Machine-learning estimates, not calculations

According to ML-estimated DFT-HSE06, Sn<sub>i</sub> diffusion in YOF (space group #166) (rhombohedral, net charge +4) has a migration barrier of 2.38 eV. At the ML-estimated DFT-r2SCAN level, the Cr–vacancy pair moving on the C sublattice in C (space group #227) (diamond-cubic, net charge 0) shows a migration barrier of 8.67 eV. At the estimated DFT-r2SCAN level, Se migration by the vacancy mechanism in TaC (space group Fm-3m) (rock-salt, on C's site, paired with a vacancy of C) shows a migration barrier of 3.94 eV. According to estimated DFT-HSE06, the Hf–vacancy pair moving on the Be sublattice in BeO (space group #186) (wurtzite, net charge 0) has a migration barrier of 2.84 eV.